Estimates for ideal, clean interfaces

Formula & Functional & Remark & Result \\
\hline
hexagonal ZrB2(11-20)/orthorhombic NbB(111) stack & estimated r²SCAN+rVV10 & - & ideal work of separation (W_sep) 4.81 J/m² \\
rhombohedral RbHoSe2(0001)/cubic GaAs(111)A stack & estimated r²SCAN+rVV10 & - & ideal work of separation (W_sep) 0.29 J/m² \\
hexagonal Ru(0001)/cubic ZnSe(110) stack & estimated r²SCAN+rVV10 & this method failed a lab check: work of separation & ideal work of separation (W_sep) 1.75 J/m² \\
hexagonal MoC(10-10)/monoclinic As2Te3(100) stack & estimated r²SCAN+rVV10 & this method failed a lab check: work of separation & ideal work of separation (W_sep) 0.72 J/m² \\
Fm-3m ZrB12(110) on F-43m ScPdSb(110) & estimated r²SCAN+rVV10 & this method failed a lab check: work of separation & ideal work of separation (W_sep) 2.72 J/m² \\
orthorhombic Pd7Se4(110)/tetragonal Sn(110) stack & estimated r²SCAN+rVV10 & - & ideal work of separation (W_sep) 2.08 J/m² \\
bcc K(100)/rhombohedral Ni3Se2(10-11) stack & estimated r²SCAN+rVV10 & - & ideal work of separation (W_sep) 1.09 J/m² \\
C15 YNi2(111)/cubic SrSe(100) stack & estimated r²SCAN+rVV10 & this method failed a lab check: work of separation & ideal work of separation (W_sep) 1.21 J/m² \\
TiO2(112) (I41/amd)/orthorhombic InPO4(011) stack & estimated r²SCAN+rVV10 & - & ideal work of separation (W_sep) 1.25 J/m² \\
hexagonal Nb2AlC(0001)/tetragonal Cu2CdSiTe4(103) stack & estimated r²SCAN+rVV10 & this method failed a lab check: work of separation & ideal work of separation (W_sep) 2.97 J/m² \\
B2 VTc(111)/AuCu3-type TmIn3(111) stack & estimated r²SCAN+rVV10 & - & ideal work of separation (W_sep) 3.17 J/m² \\
hexagonal Ti5Si3(10-10)/fcc Co(100) stack & estimated r²SCAN+rVV10 & - & ideal work of separation (W_sep) 5.21 J/m² \\
orthorhombic Ir3Si4(100)/cubic CsCl(100) stack & estimated r²SCAN+rVV10 & this method failed a lab check: work of separation & ideal work of separation (W_sep) 0.57 J/m² \\
α-Pt2Si(100)/orthorhombic SiSe2(100) stack & estimated r²SCAN+rVV10 & this method failed a lab check: work of separation & ideal work of separation (W_sep) 0.42 J/m² \\
hexagonal TaSi2(10-10)/tetragonal CuGaS2(110) stack & estimated r²SCAN+rVV10 & this method failed a lab check: work of separation & ideal work of separation (W_sep) 1.67 J/m² \\
Pm-3m LuPd(110) on I-42m V3S(101) & estimated r²SCAN+rVV10 & - & ideal work of separation (W_sep) 2.74 J/m² \\
hexagonal NiSb(0001)/triclinic Bi4O7(100) stack & estimated r²SCAN+rVV10 & this method failed a lab check: work of separation & ideal work of separation (W_sep) 1.93 J/m² \\
Pm-3m NbIr3(100) on I41md NbP(001) & estimated r²SCAN+rVV10 & - & ideal work of separation (W_sep) 5.32 J/m² \\
cubic LaMg2(110)/fcc Au(110) stack & estimated r²SCAN+rVV10 & - & ideal work of separation (W_sep) 3.25 J/m² \\
P63/mmc Sr(0001) on Pm-3m HoHg(100) & estimated r²SCAN+rVV10 & - & ideal work of separation (W_sep) 1.71 J/m² \\
rhombohedral CaCN2(01-12)/rhombohedral NaLuS2(10-14) stack & estimated r²SCAN+rVV10 & - & ideal work of separation (W_sep) 0.57 J/m² \\
K(110) on GaN(11−20) (wurtzite structure) & estimated r²SCAN+rVV10 & this method failed its lab check & separation work 0.81 J/m² \\
R-3 CaSnO3(10-14) on Fm-3m Rb2Se(110) & estimated r²SCAN+rVV10 & - & ideal work of separation (W_sep) 0.88 J/m² \\
bcc V(110)/trigonal CaZn2As2(0001) stack & estimated r²SCAN+rVV10 & this method failed a lab check: work of separation & ideal work of separation (W_sep) 2.51 J/m² \\
tetragonal Pt3Ge(112)/hexagonal ZrB2(0001) stack & estimated r²SCAN+rVV10 & - & ideal work of separation (W_sep) 4.95 J/m² \\
Fm-3m Pb(111) on Fm-3m RbBr(100) & estimated r²SCAN+rVV10 & this method failed a lab check: work of separation & ideal work of separation (W_sep) 0.24 J/m² \\
Pm-3m HfIr3(100) on Pnma SrHfO3(010) & estimated r²SCAN+rVV10 & this method failed a lab check: work of separation & ideal work of separation (W_sep) 2.76 J/m² \\
I4/mcm Nb5Si3(100) on I41md NbAs(001) & estimated r²SCAN+rVV10 & - & ideal work of separation (W_sep) 4.54 J/m² \\
Pnnm FeAs2(010) on Fd-3m Si(110) & estimated r²SCAN+rVV10 & - & ideal work of separation (W_sep) 2.44 J/m² \\
fcc Pd(110)/cubic Ca3BiN(110) stack & estimated r²SCAN+rVV10 & this method failed a lab check: work of separation & ideal work of separation (W_sep) 2.57 J/m² \\
cubic TaC(100)/cubic ScB12(111) stack & estimated r²SCAN+rVV10 & - & ideal work of separation (W_sep) 3.15 J/m² \\
half-Heusler ThNiSn(100)/tetragonal TeO2(101) stack & estimated r²SCAN+rVV10 & - & ideal work of separation (W_sep) 2.47 J/m² \\